Here we consider Ti0.1V0.9C, which has an ML-estimated hardness H of 54 gigapascals.
We take the ML-estimated elastic constant c33 of TaCr2Pd to be 349 GPa.
ML-estimated Debye temperature Θ_D of LaCu0.132Cs0.268Te2 at 300 K: 148 K
For comparison, Rb2NaBiCl6 has an ML-estimated band gap of 3.2 eV.
The reference value for the ML-estimated lattice constant a of BaCo3.2Ru2.8O11 (P63/mmc) is 7.27 angstroms.
entry: RbAl(NBr2)4 | ML-estimated highest phonon frequency | 1073 cm⁻¹
Lab notebook, p. 12: Zn0.8Cu1.2TeMoO7, ML-estimated band gap = 3.08 eV
Meanwhile, the ML-estimated band gap of Cs0.01K1.99VAgS4 is 1.8 electron-volts.
In contrast, CoYNi2 (Fm-3m) has an ML-estimated Debye temperature of 319 K.
MnHgO2 sample notes — ML-estimated bandgap should be 1.49 eV.
In Mg0.6Zn0.4Ga2O4 the ML-estimated band gap is 4.86 eV at room temperature.
The ML-estimated atomic volume of Co4P3C3N3O13 (space group P21) is on the order of 15.06 Å^3.
The reference value for the ML-estimated high-frequency dielectric constant of Li3VTe4 is 5.1.
The ML-estimated thermal conductivity κ exhibited by Hg3Ge2Se6 is 0.70 W/(m K).
Answer: the room-temperature ML-estimated E_g of Ba0.6Sr1.4CoSbO6 is 1.4 eV.
<!-- Tm(TlTe)3 ML-estimated bandgap: 0.52 eV -->